# Learned estimates of DFT results

Task: estimate the ML-r2SCAN+rVV10 with HSE06 band edges result for SnO$_{2}$(100)/SnTe(110).
Answer: valence offset (film less substrate) -3.64 eV

Task: estimate the ML-r2SCAN+rVV10 with HSE06 band edges result for interstitial H (H$_{\mathrm{i}}$) in Rb$_{2}$Te$_{3}$ [Pnma] (in the growth that favours it most) (remark: further charges may be stable).
Answer: formation energy with Fermi level in mid gap 1.46 eV

Task: estimate the ML-r2SCAN result for the Sb$_{3}$Bi/SiO$_{2}$ interface (remark: a learned potential made the glass; this method failed a lab check).
Answer: effective work function 4.10 eV

Q: What does ML-r2SCAN give for the Zn$_{3}$Sb/ZrO$_{2}$ interface (remark: a learned potential made the glass; this method failed a lab check)?
A: The effective work function is 4.00 eV.

Q: What does an ML model of a learned potential give for Se$_{50}$Sb$_{23}$Ge$_{17}$Ga$_{10}$ glass?
A: The density is 5.05 g/cm³.

Q: What does ML-HSE06 with spin–orbit coupling give for In$_{0.5625}$Ga$_{0.4375}$Sb/InSb, (110) orientation, at the in-plane lattice constant of InSb (remark: this method failed a lab check)?
A: The electron barrier from the first layer into the second is 0.22 eV.

Q: What does ML-r2SCAN with HSE06 band edges give for PdPb2 on GaAs(001) (remark: this method failed a lab check)?
A: The electron barrier is 0.78 eV.

Task: estimate the ML-r2SCAN result for ZrPb$_{5}$Si$_{4}$O$_{15}$ [Cmm2] (at 300 K).
Answer: isotopically pure lattice thermal conductivity 1.05 W/(m K)

Task: estimate the ML model of a dielectric-dependent hybrid with spin–orbit coupling result for β-Al$_{0.5}$In$_{0.25}$Ga$_{1.25}$O$_{3}$/β-Al$_{1.25}$In$_{0.25}$Ga$_{0.5}$O$_{3}$, (−201) orientation, at the in-plane lattice constant of β-AlGaO$_{3}$ (remark: this method failed a lab check).
Answer: electron barrier from the first layer into the second 0.52 eV

Q: What does ML-r2SCAN give for the GaNi$_{4}$Ca$_{4}$ (20-1) surface [C2/m]?
A: The work function is 2.58 eV.

Q: What does ML-HSE06 give for the SnAg$_{2}$TeS$_{2}$ (132) surface [Cmc2$_{1}$] (from the bulk band edges)?
A: The ionization potential is 5.86 eV.

Q: What does ML-r2SCAN give for Cu$_{6}$VSb [P4/mmm]?
A: The plasma frequency is 3.10 eV.